Task: estimate the ML-DFT-HSE06 result for FrSb2IO8 in #12.
Answer: estimated energy gap 2.8 eV

Q: What does ML-r2SCAN+rVV10 with HSE06 band edges give for a Cr2AlC(0001) (P63/mmc) contact to CaNb2O6(100) (Pbcn) (remark: this method failed a lab check)?
A: The n-type SBH is 2.6 eV.

Task: estimate the ML-r2SCAN+U result for CuFeAu2O6 in C2/c.
Answer: modulus of rigidity (G) 54 GPa

Task: estimate the ML-r2SCAN with HSE06's shift result for melt-quenched amorphous Sb8Te49Se43 (at.%) (remark: a learned potential made the glass; this method failed a lab check).
Answer: estimated E_Tauc 0.7 eV

Q: What does ML-HSE06 with spin–orbit coupling give for the InAs/GaSb0.6875As0.3125 heterojunction grown on InP(110) (remark: this method failed a lab check)?
A: The CBO (GaAs0.3125Sb0.6875 relative to InAs) is 0.7 eV.

Task: estimate the ML-r2SCAN+D4 result for the (11-20) surface plane of CuSbTeSe in #156.
Answer: surface energy per unit area 0.4 J/m2

Q: What does ML-r2SCAN+rVV10 give for Rb4ThO4 in P-421c?
A: The estimated energy gap is 2.2 eV.

Task: estimate the ML-r2SCAN+rVV10 result for CdP4O11 in #2.
Answer: K_0 35 GPa